| formula | symmetry | case | method | IP [eV] |
|---|---|---|---|---|
| SrY2Si2O7F2(010) | P-1 | from the bulk band edges | ML-DFT-HSE06 | 7.53 |